Estimates, from a fitted model

ML-estimated elastic stiffness c_33 [GPa]:
NaMg2F5 is 120
LaAl2B2C is 270
Nd2NiGa4Ge2 is 140
ZnBrF is 40
Mg0.035Zr0.0347Ti0.0004Al0.93N is 340
Zn0.85Au0.15 is 160
Mn3AlVBi6Se16 is 57
Ba0.1Sr0.9ClF is 74
Y2SeO2 (P-3m1) is 200
PbS2 is 80
K0.95Na0.05LiSO4 is 69
As3Mo5 (I4/mcm) is 340
Ti0.4N0.6B1.97 is 390
Mg0.063Zr0.063Al0.874N0.97Ga0.03 is 330